Estimated by a model fitted to DFT

ML-estimated r2SCAN+rVV10 predicts that cubic C(111) on Xe(110) has an ideal work of separation of 0.26 J m-2.

ML-estimated r2SCAN+rVV10 predicts that P63/mcm Hf5Al3N(0001) on Pm-3m MgAu(111) has an ideal work of separation of 3.42 J m-2.

ML-estimated r2SCAN+rVV10 predicts that Cd(10-10) on rhombohedral BaTiO3(11-20) (remark: this method failed a lab check: work of separation) has an ideal work of separation of 0.71 J m-2.

ML-estimated r2SCAN+rVV10 gives CuAu(001) on SiC2N4(100) (remark: this method failed a lab check: work of separation) an ideal work of separation of 1.67 J m-2.

ML-estimated r2SCAN+rVV10 predicts that Na(110) on WO2(100) (tugarinovite structure) (remark: this method has passed no lab check, and failed one on pairs that react) has an ideal work of separation of 1.06 J m-2.

ML-estimated r2SCAN+rVV10 gives Ni(001) on CaF2(110) (fluorite structure) (remark: this method failed a lab check: a work of adhesion's change between two substrates) an ideal work of separation of 0.67 J m-2.

ML-estimated r2SCAN+rVV10 predicts that BaNb7O9(001) on PtGe2(110) has an ideal work of separation of 0.97 J m-2.

ML-estimated r2SCAN+rVV10 gives P63/mmc Sc2O2S(0001) on R-3m KTbS2(10-14) an ideal work of separation of 0.46 J m-2.

ML-estimated r2SCAN+rVV10 gives TaB(010) on α-W(111) an ideal work of separation of 5.54 J m-2.

ML-estimated r2SCAN+rVV10 gives Pnma ZrGe(001) on I41/amd Sn(101) an ideal work of separation of 1.59 J m-2.

ML-estimated r2SCAN+rVV10 predicts that K2S(110) on SiC(100) (F-43m) has an ideal work of separation of 1.52 J m-2.

ML-estimated r2SCAN+rVV10 predicts that TiSe2(0001) on LaBi(100) has an ideal work of separation of 0.76 J m-2.

ML-estimated r2SCAN+rVV10 gives Fm-3m LaSe(100) on P6/mmm YB2(10-11) an ideal work of separation of 1.32 J m-2.

ML-estimated r2SCAN+rVV10 gives I-42m V3S(101) on R-3m Bi(01-15) an ideal work of separation of 1.77 J m-2.

ML-estimated r2SCAN+rVV10 predicts that TmIn3(110) on TaN(11-20) (P-6m2) has an ideal work of separation of 2.73 J m-2.

ML-estimated r2SCAN+rVV10 gives Al(111) on TiSi2(010) (Cmcm) an ideal work of separation of 2.93 J m-2.

ML-estimated r2SCAN+rVV10 predicts that Pm-3n Nb3Pt(110) on Fd-3m Ca2Nb2O7(110) (remark: this method failed a lab check: work of separation) has an ideal work of separation of 1.91 J m-2.

ML-estimated r2SCAN+rVV10 predicts that Nb3Pt(100) on LiC(011) (remark: this method failed a lab check: work of separation) has an ideal work of separation of 1.73 J m-2.

ML-estimated r2SCAN+rVV10 gives CdZnTe2(112) [zincblende (110)] on AgAlSe2(101) an ideal work of separation of 0.53 J m-2.

ML-estimated r2SCAN+rVV10 predicts that Pbca PdSe2(001) on C2/m Al2O3(100) has an ideal work of separation of 0.41 J m-2.

ML-estimated r2SCAN+rVV10 predicts that BaSnO3(110) on MnF2(100) has an ideal work of separation of 1.51 J m-2.

ML-estimated r2SCAN+rVV10 predicts that YPd3(111) on As2Te3(100) (remark: this method failed a lab check: work of separation) has an ideal work of separation of 1.5 J m-2.

ML-estimated r2SCAN+rVV10 predicts that V3B2(100) on InGaSb2(100) [zincblende (110)] (remark: this method failed a lab check: work of separation) has an ideal work of separation of 2.45 J m-2.

ML-estimated r2SCAN+rVV10 gives PtSe2(0001) on PbS(111) (remark: this method failed a lab check: work of separation) an ideal work of separation of 0.28 J m-2.

ML-estimated r2SCAN+rVV10 gives LuMg(111) on NdPt2(111) an ideal work of separation of 3.82 J m-2.

ML-estimated r2SCAN+rVV10 predicts that BaMoO3(100) on MnIr(101) has an ideal work of separation of 2.68 J m-2.

ML-estimated r2SCAN+rVV10 predicts that monoclinic MoO2(10-1) on Sb(0001) has an ideal work of separation of 0.32 J m-2.

ML-estimated r2SCAN+rVV10 gives PdGa(100) on V3Ge(110) an ideal work of separation of 3.66 J m-2.

ML-estimated r2SCAN+rVV10 gives ScGe2(021) on LaYO3(100) (remark: this method failed a lab check: work of separation) an ideal work of separation of 1.34 J m-2.

ML-estimated r2SCAN+rVV10 gives ThGe(100) on AuZn(100) an ideal work of separation of 2.39 J m-2.

ML-estimated r2SCAN+rVV10 predicts that TeO2(101) on Ca4Sb2O(001) has an ideal work of separation of 1.07 J m-2.

ML-estimated r2SCAN+rVV10 predicts that SrTl(100) on In4Se3(100) (remark: this method failed a lab check: work of separation) has an ideal work of separation of 1.89 J m-2.